Predictions of a model fitted to DFT (not first-principles results).

According to ML-r2SCAN, CrGa3 on amorphous Al2O3 (remark: a learned potential made the glass; this method failed a lab check) has an effective gate work function φm,eff of 4.02 eV. At the ML-r2SCAN level, Al2O3 with a HfCa overlayer (remark: a learned potential made the glass; this method failed a lab check) shows an effective gate work function φm,eff of 3.28 eV. According to ML-r2SCAN, ZrO2 with an InTc overlayer (remark: a learned potential made the glass; this method failed a lab check) has an effective gate work function φm,eff of 4.04 eV. At the ML-r2SCAN level, ZrO2 with a crystalline Tc3HfC4 overlayer, with 4.5 O/nm² at the interface (remark: a learned potential made the glass; this method failed a lab check) shows an effective gate work function φm,eff of 4.04 eV. According to ML-r2SCAN, HfSiO4 with a largely disordered Sr3Nb overlayer (remark: a learned potential made the glass; this method failed a lab check) has an effective gate work function φm,eff of 3.59 eV. According to ML-r2SCAN, HfO2 with a crystalline TaWN2 overlayer (remark: a learned potential made the glass; this method failed a lab check) has an effective gate work function φm,eff of 4.60 eV. At the ML-r2SCAN level, largely disordered Zr3Zn on amorphous ZrO2 (remark: a learned potential made the glass; this method failed a lab check) shows an effective gate work function φm,eff of 3.65 eV. At the ML-r2SCAN level, Al2O3 with a largely disordered ZrZn overlayer, with 4.5 O/nm² at the interface (remark: a learned potential made the glass; this method failed a lab check) shows an effective gate work function φm,eff of 3.85 eV. According to ML-r2SCAN, Al2O3 with a Mg3Mn overlayer (remark: a learned potential made the glass; this method failed a lab check) has an effective gate work function φm,eff of 3.36 eV. At the ML-r2SCAN level, HfO2 with a crystalline Ni3Ti overlayer, with 7 O/nm² at the interface (remark: a learned potential made the glass; this method failed a lab check) shows an effective gate work function φm,eff of 4.51 eV. According to ML-r2SCAN, ZrO2 with a crystalline W3Ag overlayer, with 2 O/nm² at the interface (remark: a learned potential made the glass; this method failed a lab check) has an effective gate work function φm,eff of 4.09 eV. According to ML-r2SCAN, HfO2 with a Bi3Si overlayer (remark: a learned potential made the glass; this method failed a lab check) has an effective gate work function φm,eff of 4.29 eV. At the ML-r2SCAN level, HfO2 with a crystalline Ru3ZrC4 overlayer (remark: a learned potential made the glass; this method failed a lab check) shows an effective gate work function φm,eff of 4.09 eV. According to ML-r2SCAN, HfO2 with a BaHf overlayer, with 4.5 O/nm² at the interface (remark: a learned potential made the glass; this method failed a lab check) has an effective gate work function φm,eff of 3.25 eV. According to ML-r2SCAN, Au3Ni on amorphous HfO2 with 7 O/nm² between them (remark: a learned potential made the glass; this method failed a lab check) has an effective gate work function φm,eff of 6.11 eV. According to ML-r2SCAN, crystalline Ni3Al on amorphous ZrO2 (remark: a learned potential made the glass; this method failed a lab check) has an effective gate work function φm,eff of 4.25 eV. According to ML-r2SCAN, HfO2 with a crystalline WTlN2 overlayer, with 4.5 O/nm² at the interface (remark: a learned potential made the glass; this method failed a lab check) has an effective gate work function φm,eff of 4.75 eV. According to ML-r2SCAN, HfO2 with a crystalline ZnTa overlayer (remark: a learned potential made the glass; this method failed a lab check) has an effective gate work function φm,eff of 3.78 eV. At the ML-r2SCAN level, NiCa on amorphous Al2O3 (remark: a learned potential made the glass; this method failed a lab check) shows an effective gate work function φm,eff of 3.29 eV. According to ML-r2SCAN, ZrO2 with a largely disordered RuHf overlayer (remark: a learned potential made the glass; this method failed a lab check) has an effective gate work function φm,eff of 3.68 eV. According to ML-r2SCAN, largely disordered Zr3Cu on amorphous Al2O3 (remark: a learned potential made the glass; this method failed a lab check) has an effective gate work function φm,eff of 3.66 eV. At the ML-r2SCAN level, ZrO2 with a crystalline CuPt overlayer, with 7 O/nm² at the interface (remark: a learned potential made the glass; this method failed a lab check) shows an effective gate work function φm,eff of 6.10 eV. According to ML-r2SCAN, ZrO2 with a Ru3Be overlayer (remark: a learned potential made the glass; this method failed a lab check) has an effective gate work function φm,eff of 4.37 eV. At the ML-r2SCAN level, crystalline Ta3SnN4 on amorphous ZrO2 with 4.5 O/nm² between them (remark: a learned potential made the glass; this method failed a lab check) shows an effective gate work function φm,eff of 4.44 eV.